ML estimates for known or invented materials (not first-principles results):

ML-DFT-r2SCAN gives the (103) Y2NiAg surface (space group P4/mmm) a work function φ of 3.17 eV. ML-DFT (LDA) gives the (061) ScGeSi surface (space group Cmcm) a work function φ of 4.45 eV.